Machine-learning estimates, not calculations

cubic diamond (C), (O_{C}–Ag_{C}) defect complex
functional: ML-HSE06 hybrid DFT
remark: shallow levels aren't counted
transition level above valence band (0/-1): 1.97 eV

SiC (F-43m), vacancy-mediated ruthenium diffusion on the silicon sublattice, 3C, charge state +1
functional: surrogate r2SCAN meta-GGA
migration barrier: 5.39 eV

hexagonal La₂O₃, (Clᵢ–Si_{La}) defect complex
functional: ML-HSE06 hybrid DFT
remark: shallow levels aren't counted
transition level above valence band (+1/0): 2.4 eV

beta-Ga₂O₃ (C2/m), (Crᵢ–W_{Ga}) defect complex
functional: surrogate HSE06 hybrid DFT
binding energy (positive if they attract) (W_Ga(+3) + Cr_i(+2) → W_Ga–Cr_i(+5)): -1.83 eV

ZrO₂ (P4₂/nmc), Taᵢ migration, tetragonal, charge state +2
functional: ML-estimated HSE06 hybrid DFT
migration barrier: 2 eV

diamond cubic Si (Fd-3m), (Oᵢ–Naᵢ) defect complex
functional: estimated HSE06 hybrid DFT
binding energy (positive if they attract) (Na_i(+1) + O_i(0) → Na_i–O_i(+1)): 0.35 eV

corundum (Al₂O₃), (Ga_{Al}–B_{Al}) defect complex
functional: ML-HSE06 hybrid DFT
binding energy (positive if they attract) (B_Al(-2) + Ga_Al(-2) → B_Al–Ga_Al(-4)): -0.06 eV

α-quartz SiO₂, (Cuᵢ–Zn_{Si}) defect complex
functional: ML-HSE06 hybrid DFT
binding energy (positive if they attract) (Zn_Si(-2) + Cu_i(+1) → Zn_Si–Cu_i(-1)): 2.93 eV

SnO₂ (P4₂/mnm), Gaᵢ migration, rutile, charge state +1
functional: ML-predicted r2SCAN meta-GGA
migration barrier: 0.6 eV

CuAu-type GaInAs₂, (V_{In}–B_{Ga}) defect complex, an ordered alloy
functional: ML-estimated HSE06 hybrid DFT
binding energy (positive if they attract) (B_Ga(0) + v_In(0) → B_Ga–v_In(0)): 0.08 eV

ferroelectric orthorhombic HfO₂, (Na_{Hf}–Lu_{Hf}) defect complex
functional: ML-estimated HSE06 hybrid DFT
binding energy (positive if they attract) (between neutral defects): 0.81 eV

wurtzite GaN (P6₃mc), (Fᵢ–Hf_{Ga}) defect complex
functional: surrogate HSE06 hybrid DFT
binding energy (positive if they attract) (between neutral defects): 3.55 eV

zinc blende GaAs (F-43m), (Mg_{Ga}–Ga_{As}) defect complex
functional: surrogate HSE06 hybrid DFT
remark: shallow levels aren't counted
transition level above valence band (-1/-2): 1.11 eV

wurtzite AlN (P6₃mc), (Niᵢ–Mn_{Al}) defect complex
functional: ML-estimated HSE06 hybrid DFT
binding energy (positive if they attract) (Mn_Al(0) + Ni_i(+1) → Mn_Al–Ni_i(+1)): 0.88 eV

wurtzite ZnO, (Sb_{Zn}–Nb_{Zn}) defect complex
functional: ML-predicted HSE06 hybrid DFT
binding energy (positive if they attract) (Nb_Zn(+2) + Sb_Zn(+1) → Nb_Zn–Sb_Zn(+3)): -0.66 eV

zinc blende GaSb (F-43m), (V_{Ga}–Sr_{Ga}) defect complex
functional: surrogate HSE06 hybrid DFT
remark: shallow levels aren't counted
transition level above valence band (0/-1): 0.06 eV

SiGe (F-43m), Beᵢ migration, ordered zinc-blende, charge state 0
functional: ML-r2SCAN meta-GGA
migration barrier: 0.7 eV

diamond-cubic Ge (Fd-3m), As on Ge's site next to interstitial Cu
functional: ML-estimated HSE06 hybrid DFT
binding energy (positive if they attract) (As_Ge(+1) + Cu_i(+1) + 2 e⁻ → As_Ge–Cu_i(0)): 0.1 eV

alpha-quartz GeO₂, (Mg_{Ge}–As_{O}) defect complex
functional: ML-estimated HSE06 hybrid DFT
remark: shallow levels aren't counted
transition level above valence band (0/-1): 3.51 eV

2H-WSe₂ (P6₃/mmc), (Cu_{W}–Al_{W}) defect complex
functional: estimated HSE06 hybrid DFT
remark: shallow levels aren't counted
transition level above valence band (0/-1): 0.3 eV

h-BN (P6₃/mmc), (N_{B}–F_{N}) defect complex
functional: ML-HSE06 hybrid DFT
remark: shallow levels aren't counted
transition level above valence band (0/-1): 4.83 eV

anatase TiO₂, (Feᵢ–Mo_{Ti}) defect complex
functional: ML-predicted HSE06 hybrid DFT
remark: shallow levels aren't counted
transition level above valence band (+3/+2): 2.68 eV

beta-Si₃N₄ (P6₃/m), (Nb_{Si}–N_{Si}) defect complex
functional: ML-HSE06 hybrid DFT
remark: shallow levels aren't counted
transition level above valence band (-3/-4): 4.72 eV